All results below come from a machine-learned surrogate that estimates what the named method would give; none is a calculation or measurement. Some random noise has been added.

With surrogate r2SCAN+rVV10, the separation energy per unit area (after relaxation, impurity kept on the side that minimizes the energy) for a layer of NiAl(110) on a substrate of MoSi2(001) (molybdenum disilicide structure) with a sheet density of 1.5e15 Si atoms per cm² sandwiched between them (remark: this method has passed no lab check, and failed one on pairs that react) is 2.3 J/m².
For a single Ni interstitial in the interfacial region of VGe2/Si(111) (remark: an idealized interface), surrogate r2SCAN gives the segregation energy (negative when the best interface site is more stable than a site inside the semiconductor) as -2.2 eV.
As for substitutional Se at the interface of VGe2 (CrSi2 type) on Si(110) (remark: an idealized interface), the dopant segregation energy (positive if the dopant prefers the semiconductor interior to every interface site) with surrogate r2SCAN comes out at about -2.90 eV.
With surrogate r2SCAN+rVV10, the film-substrate work of separation (including relaxation, with the impurity remaining on the surface where it is more stable) for the Cu(001)/rock salt-type NbC(110) interface with 13.2 atoms of F per square nanometre (remark: this method has passed no lab check, and failed one on pairs that react) is 1.48 J/m2.
